Ga9GeAs8P (1-10) (space group P1, #1); ML-DFT-r2SCAN; E_vac − E_VBM: 5.10 eV
BiSrCs (102) (space group P4/nmm, #129); ML-DFT-r2SCAN; E_vac − E_VBM: 2.62 eV
CrTiNbO6 (space group P-421m), (001) surface; ML-DFT-r2SCAN; E_vac − E_VBM: 5.68 eV
AlIn2SbS3 (111) (space group Cm, #8); ML-r2SCAN+rVV10; E_vac − E_VBM: 5.43 eV
Gd7Ti5O20 (space group Pmc21), (010) surface; ML-DFT-r2SCAN; E_vac − E_VBM: 3.03 eV
Tb4GaSbS9 (space group Aea2), (100) surface; ML-DFT-r2SCAN (remark: 4f levels left out); E_vac − E_VBM: 5.76 eV
CaY2In2Te2S5 (space group P2/m), (111) surface; ML-r2SCAN+rVV10; E_vac − E_VBM: 5.54 eV
Sc2MgGeN4 (21-34) (space group R-3, #148); ML-DFT-r2SCAN; E_vac − E_VBM: 4.15 eV